Values estimated by a neural network for materials that may not exist

When a single Mn ↔ Si site swap in Mn11Si5 in Pm-3m (charge: 0) is calculated with ML-DFT (r2SCAN), the formation energy of a close antisite pair is 0.9 eV. We ran ML-r2SCAN+rVV10 with HSE06 band edges on the titanium dioxide (112) [I4_1/amd]/iron monosilicide (100) interface and found that its VBM of TiO2 relative to FeSi is -2.6 eV. We ran ML-DFT (PBEsol) on a (010)-oriented Dy5Se6S surface in C2/m and found that its specific surface energy is 0.8 J/m^2. We ran ML-DFT (r2SCAN) on SrIrSi in P2_13 and found that its plasma energy ħω_p is 3.4 eV.